# Properties predicted by machine learning for possibly hypothetical materials (not first-principles results)

With ML-r2SCAN+rVV10, we obtain for amorphous Ta44W31Te25 oxide (remark: a learned potential made the glass) a mass density (ρ) of 6.37 g/cm3. Calculations on a-CoZrNbB (atomic ratio Co:Zr:Nb:B = 54:16:2:28) with ML-r2SCAN meta-GGA (remark: a learned potential made the glass) yield a mass density (ρ) of 7.69 g/cm3. Calculations on melt-quenched amorphous Te–W–Al–Hf–O (10.1 at.% Te, 8.2 at.% W, 6.7 at.% Al, 6.7 at.% Hf and 68.3 at.% O) with ML-r2SCAN+rVV10 (remark: a learned potential made the glass) yield a mass density (ρ) of 5.87 g/cm3. With ML-r2SCAN+rVV10, we obtain for amorphous Zr77Ni23 oxynitride with 49% N (remark: a learned potential made the glass) a mass density (ρ) of 5.67 g/cm3. With ML-r2SCAN meta-GGA, we obtain for a-FeSiB (atomic ratio Fe:Si:B = 67:6:27) (remark: a learned potential made the glass) a mass density (ρ) of 6.99 g/cm3. With ML-r2SCAN+rVV10, we obtain for amorphous Nb60Ti18Te13Si9 oxide (remark: a learned potential made the glass) a mass density (ρ) of 4.24 g/cm3. Calculations on amorphous Mn62La25Mg13 oxide with ML-r2SCAN+rVV10 (remark: a learned potential made the glass) yield a mass density (ρ) of 4.91 g/cm3. Calculations on melt-quenched amorphous Ga–Sn–Zn–In–O (15.2 at.% Ga, 9.6 at.% Sn, 9.6 at.% Zn, 5.6 at.% In and 60 at.% O) with ML-r2SCAN+rVV10 (remark: a learned potential made the glass) yield a mass density (ρ) of 5.98 g/cm3. Calculations on melt-quenched amorphous Si–Ca–O–N (28.3 at.% Si, 13.3 at.% Ca, 35.6 at.% O and 22.8 at.% N) with ML-r2SCAN+rVV10 (remark: a learned potential made the glass) yield a mass density (ρ) of 2.83 g/cm3. With ML-r2SCAN+rVV10, we obtain for amorphous La67Sr33 oxide (remark: a learned potential made the glass) a mass density (ρ) of 5.56 g/cm3. With ML-r2SCAN meta-GGA, we obtain for a-FeHfSi (atomic ratio Fe:Hf:Si = 77:12:11) (remark: a learned potential made the glass) a mass density (ρ) of 8.62 g/cm3. With ML-r2SCAN+rVV10, we obtain for melt-quenched amorphous Zr–Hf–Sr–O–N (22.4 at.% Zr, 11.4 at.% Hf, 5.5 at.% Sr, 35.8 at.% O and 24.9 at.% N) (remark: a learned potential made the glass) a mass density (ρ) of 6.56 g/cm3. Calculations on amorphous Ge17As27Ta29Se27 with ML-r2SCAN+rVV10 (remark: a learned potential made the glass) yield a mass density (ρ) of 7.90 g/cm3. Calculations on amorphous Sb54Mg30Ga8Sn8 oxide with ML-r2SCAN+rVV10 (remark: a learned potential made the glass) yield a mass density (ρ) of 5.44 g/cm3. With ML-r2SCAN+rVV10, we obtain for melt-quenched amorphous Sn–La–B–O (17.2 at.% Sn, 15.4 at.% La, 4 at.% B and 63.4 at.% O) (remark: a learned potential made the glass) a mass density (ρ) of 6.12 g/cm3. Calculations on melt-quenched amorphous Ti–B–Sc–O (23.9 at.% Ti, 7.7 at.% B, 3.5 at.% Sc and 64.8 at.% O) with ML-r2SCAN+rVV10 (remark: a learned potential made the glass) yield a mass density (ρ) of 3.55 g/cm3. With ML-r2SCAN+rVV10, we obtain for melt-quenched amorphous AsSbTeSe (atomic ratio As:Sb:Te:Se = 4:28:66:2) (remark: a learned potential made the glass) a mass density (ρ) of 5.82 g/cm3. Calculations on melt-quenched amorphous TiTe (atomic ratio Ti:Te = 18:82) with ML-r2SCAN+rVV10 (remark: a learned potential made the glass) yield a mass density (ρ) of 5.40 g/cm3. With ML-r2SCAN+rVV10, we obtain for melt-quenched amorphous Ba–Hf–O (25.5 at.% Ba, 16.3 at.% Hf and 58.2 at.% O) (remark: a learned potential made the glass) a mass density (ρ) of 6.59 g/cm3. With ML-r2SCAN+rVV10, we obtain for melt-quenched amorphous P–Si–O (16.5 at.% P, 14.1 at.% Si and 69.4 at.% O) (remark: a learned potential made the glass) a mass density (ρ) of 2.41 g/cm3. Calculations on melt-quenched amorphous Al–Ca–Y–O (30.5 at.% Al, 5.8 at.% Ca, 4.9 at.% Y and 58.8 at.% O) with ML-r2SCAN+rVV10 (remark: a learned potential made the glass) yield a mass density (ρ) of 3.34 g/cm3. Calculations on melt-quenched amorphous Hf–Y–Ti–O (22.3 at.% Hf, 8.7 at.% Y, 3.8 at.% Ti and 65.2 at.% O) with ML-r2SCAN+rVV10 (remark: a learned potential made the glass) yield a mass density (ρ) of 7.91 g/cm3. Calculations on melt-quenched amorphous Zn–Ga–Sn–La–O (18.5 at.% Zn, 17.2 at.% Ga, 3.9 at.% Sn, 3.4 at.% La and 57.1 at.% O) with ML-r2SCAN+rVV10 (remark: a learned potential made the glass) yield a mass density (ρ) of 5.64 g/cm3. With ML-r2SCAN+rVV10, we obtain for melt-quenched amorphous Ge–Ti–O (17.7 at.% Ge, 15.7 at.% Ti and 66.7 at.% O) (remark: a learned potential made the glass) a mass density (ρ) of 3.82 g/cm3. Calculations on melt-quenched amorphous Hf–B–Sc–O–N (22.4 at.% Hf, 16 at.% B, 3.8 at.% Sc, 24.3 at.% O and 33.5 at.% N) with ML-r2SCAN+rVV10 (remark: a learned potential made the glass) yield a mass density (ρ) of 7.24 g/cm3. With ML-r2SCAN+rVV10, we obtain for melt-quenched amorphous GaAsSe (atomic ratio Ga:As:Se = 11:28:61) (remark: a learned potential made the glass) a mass density (ρ) of 4.49 g/cm3. With ML-r2SCAN+rVV10, we obtain for melt-quenched amorphous Ge–Zr–O (17.3 at.% Ge, 16 at.% Zr and 66.7 at.% O) (remark: a learned potential made the glass) a mass density (ρ) of 4.76 g/cm3. With ML-r2SCAN+rVV10, we obtain for melt-quenched amorphous Al–Ta–Ti–O (14.2 at.% Al, 11.5 at.% Ta, 8.1 at.% Ti and 66.2 at.% O) (remark: a learned potential made the glass) a mass density (ρ) of 5.36 g/cm3. Calculations on melt-quenched amorphous Ti–W–O (29.4 at.% Ti, 2.9 at.% W and 67.6 at.% O) with ML-r2SCAN+rVV10 (remark: a learned potential made the glass) yield a mass density (ρ) of 4.28 g/cm3. With ML-r2SCAN+rVV10, we obtain for amorphous Ba54Nb26Ta20 oxide (remark: a learned potential made the glass) a mass density (ρ) of 5.62 g/cm3. With ML-r2SCAN+rVV10, we obtain for amorphous Ag19Sb81 (remark: a learned potential made the glass) a mass density (ρ) of 6.76 g/cm3. With ML-r2SCAN+rVV10, we obtain for melt-quenched amorphous La–Mg–Y–O (32 at.% La, 5.3 at.% Mg, 3.7 at.% Y and 58.9 at.% O) (remark: a learned potential made the glass) a mass density (ρ) of 5.89 g/cm3.